Neural-network predictions (not first-principles results):

Q: What does ML-r2SCAN meta-GGA give for the (1 0 3) tetragonal Be1 Pt5 Sn2 surface [P4/nmm]?
A: The work function is 4.87 eV.

Task: estimate the ML-r2SCAN+rVV10 result for triclinic C16H12CdAl10O6 [P-1].
Answer: effective mass of holes 3.5 mₑ

Q: What does an ML model of the study of adsorption in HSE06 (starting from r2SCAN's structures) give for the (1 0 0) quadruple perovskite PrCu3Ru4O12 surface?
A: The E_ads(Cl) from HSE06 is -1.03 eV.

Q: What does ML-HSE06 hybrid DFT give for Li replacing Zn (Li(Zn)) in monoclinic Bi2 I6 Mg3 O24 Zn1 [C2/m] (remark: further charges may be stable)?
A: The trap level E_t − E_v (-1/0) is 0.51 eV.